Estimates, from a fitted model

ML-estimated Debye temperature [kelvin]:
As2Ba2CuMn2O2: 260
TmCu2Sn: 290
BaAg2PdO4: 230
LaSbPd: 230
NbGa3O7: 500
Ce2Co3Si5: 440
ZrTa6As6: 360
RbZn2Se2: 200
MnBi3Ir: 110
KLi2: 190
Al8Co17Cr17Cu8Mn17Ni33: 430
MoPd2B2: 390
Co3W3S: 360
Tb2Ni2Si2C [C2/m]: 410
BaRu2Sn2: 210
NdAl3Fe: 390
Pd0.25Pt0.75: 250
TaTiVW: 310
ZnCr5Sb: 400
Li12HfZn2Ge5: 370
AuCuNiPdRh: 280
LaPIrO: 290
TiMo: 350
ZrAl4V2: 570
FeSeO: 380
CuRh2Te0.02Se3.98: 200
TmAl2In2Ag3: 250
V1.2Mn1.8: 450
Ba0.801Pt0.089Ir4P12: 390
Rb2SnS3: 170
Dy2(CuNi)5: 340
Bi2Au [I4/mcm]: 140